Machine-learning estimates, not calculations

- SrMg(100)/magnesium silicon arsenide (101) interface: surrogate r2SCAN+rVV10 (remark: this method failed a lab check: work of separation) work of separation W_sep 1.68 J/m2
- R3m NiS(02-21) on Cmcm Sr3Sn2O7(100): surrogate r2SCAN+rVV10 (remark: this method failed a lab check: work of separation) work of separation W_sep 0.65 J/m2
- I41/amd YSi2(001) on Fd-3m ZrW2(100): surrogate r2SCAN+rVV10 work of separation W_sep 4.57 J/m2
- zirconium tritelluride (001)/Ti₂GaN(0001) interface: surrogate r2SCAN+rVV10 work of separation W_sep 2.42 J/m2
- V₂B₃(010)/NdGa₂(101̄2) interface: surrogate r2SCAN+rVV10 work of separation W_sep 3.47 J/m2
- P63/mmc Ti2AlC(0001) on Pm-3m Cu3Au(110): surrogate r2SCAN+rVV10 work of separation W_sep 4.03 J/m2
- magnesium orthosilicate (101)/Ge₂As₂Te₅(0001) interface: surrogate r2SCAN+rVV10 work of separation W_sep 0.48 J/m2
- hafnium digermanide (001)/thulium oxysulfide (011̄1) interface: surrogate r2SCAN+rVV10 (remark: this method failed a lab check: work of separation) work of separation W_sep 1.75 J/m2